Predictions of a model fitted to DFT for known or invented materials:

In0.5625Al0.4375As/MgSe on GaSb(001); ML-HSE06+SOC (remark: this method failed a lab check); electron barrier from the first layer into the second 0.71 eV
interface of InGaAs (31.25% In) with Cd0.1875Mg0.8125S0.75Te0.25 grown on InP(001); ML-HSE06+SOC (remark: this method failed a lab check); electron barrier from the first layer into the second 0.90 eV
interface of InGaP (93.75% In) with Cd0.4375Mg0.5625S0.375Se0.625 grown on ZnTe(001); ML-HSE06+SOC (remark: this method failed a lab check); electron barrier from the first layer into the second 0.41 eV
interface of AlAsSb (12.5% Sb) with In0.9375Al0.0625As0.1875P0.8125 grown on GaAs(001); ML-HSE06+SOC (remark: this method failed a lab check); electron barrier from the first layer into the second -0.25 eV
interface of AlGaP (87.5% Al) with ZnS grown on InAs(001); ML-HSE06+SOC (remark: this method failed a lab check); electron barrier from the first layer into the second 0.10 eV
interface of GaAsSb (43.75% Sb) with Ge grown on GaAs(001); ML-HSE06+SOC (remark: this method failed a lab check); electron barrier from the first layer into the second -0.11 eV
interface of InGaSb (12.5% In) with AlGaSb (50% Al) grown on InAs(001); ML-HSE06+SOC (remark: this method failed a lab check); electron barrier from the first layer into the second 0.44 eV
interface of In0.9375Al0.0625As0.9375Sb0.0625 with In0.75Al0.25As0.6875Sb0.3125 grown on InP(001); ML-HSE06+SOC (remark: this method failed a lab check); electron barrier from the first layer into the second 0.39 eV